Output of a DFT surrogate for materials that may not exist (not simulated directly).

Within ML-r²SCAN+rVV10, Zr2Sc2SiBi2P (P4/m) is found to have a lowest plasmon energy of 16.7 eV.
Within ML-DFT (r2SCAN), Mn2CrGe (F-43m) is found to have a lowest plasmon energy of 16.5 eV.
YSc21InPt28Au29 (Cmmm) was studied in ML-DFT (r2SCAN), where its lowest plasmon energy equals 11.8 eV.
Within ML-DFT (r2SCAN), ScNi3Ga9 (R32) is found to have a lowest plasmon energy of 15.0 eV.
Rh2Ir4ZnGe3 (P-4m2) was studied in ML-DFT (r2SCAN), where its lowest plasmon energy equals 21.4 eV.
Within ML-DFT (r2SCAN), Ba2Pd6BiAs (R-3m) is found to have a lowest plasmon energy of 10.1 eV.
Y3Tm2ScIn5 (P4/mmm) was studied in ML-DFT (r2SCAN), where its lowest plasmon energy equals 12.5 eV.
Within ML-DFT (r2SCAN), LaTa5B2Os2W4 (I4mm) is found to have a lowest plasmon energy of 19.8 eV.
Within ML-DFT (r2SCAN), LiPd2Pb (Amm2) is found to have a lowest plasmon energy of 10.9 eV.
Within ML-DFT (r2SCAN), CaIn4Sn2 (Cmmm) is found to have a lowest plasmon energy of 11.5 eV.
Au4Zn3Ge4 (Immm) was studied in ML-DFT (r2SCAN), where its lowest plasmon energy equals 13.3 eV.
Within ML-DFT (r2SCAN), Hf12TiCr3Si9Pd15 (Pmm2) is found to have a lowest plasmon energy of 17.2 eV.
Tb8Mo2Ta (C2/m) was studied in ML-DFT (r2SCAN), where its lowest plasmon energy equals 13.1 eV.
CaYRhAg (F-43m) was studied in ML-DFT (r2SCAN), where its lowest plasmon energy equals 10.7 eV.
Ag4N2Al5 (C2/m) was studied in ML-DFT (r2SCAN), where its lowest plasmon energy equals 13.0 eV.
TiNiAs (P-62m) was studied in ML-DFT (r2SCAN), where its lowest plasmon energy equals 20.2 eV.
GdOs4As12 (Im-3) was studied in ML-DFT (r2SCAN), where its lowest plasmon energy equals 20.0 eV.
Within ML-DFT (r2SCAN), MgBeZn3 (Cmcm) is found to have a lowest plasmon energy of 13.2 eV.
Ba4LaPt5 (P4/mmm) was studied in ML-DFT (r2SCAN), where its lowest plasmon energy equals 9.1 eV.
Within ML-DFT (r2SCAN), YPt4Al (I4/mmm) is found to have a lowest plasmon energy of 14.0 eV.
Hf4WZn3 (P4/mmm) was studied in ML-DFT (r2SCAN), where its lowest plasmon energy equals 17.0 eV.
Within ML-DFT (r2SCAN), ScMnCoGe2 (I-4m2) is found to have a lowest plasmon energy of 17.3 eV.
Within ML-DFT (r2SCAN), MgTi3Pd2 (Pmc21) is found to have a lowest plasmon energy of 12.3 eV.
BaSeCa2Rh (P4/mmm) was studied in ML-DFT (r2SCAN), where its lowest plasmon energy equals 6.2 eV.
Ca2Hf6Zn6GaAu7 (P-4m2) was studied in ML-DFT (r2SCAN), where its lowest plasmon energy equals 13.2 eV.
CaHfSb (P4/nmm) was studied in ML-r²SCAN+rVV10, where its lowest plasmon energy equals 15.0 eV.
Within ML-DFT (r2SCAN), Cu4SnAl3 (Pmma) is found to have a lowest plasmon energy of 16.0 eV.
Within ML-DFT (r2SCAN), Ca3Ni (P4/mmm) is found to have a lowest plasmon energy of 8.2 eV.
B2Rh3Ir (P63/mmc) was studied in ML-DFT (r2SCAN), where its lowest plasmon energy equals 20.0 eV.
LaY6MnGa (Pca21) was studied in ML-DFT (r2SCAN), where its lowest plasmon energy equals 12.3 eV.
Within ML-r²SCAN+rVV10, Y4IrNSe2 (P2/m) is found to have a lowest plasmon energy of 14.8 eV.
Pt5Ir4In (P4/mmm) was studied in ML-DFT (r2SCAN), where its lowest plasmon energy equals 23.0 eV.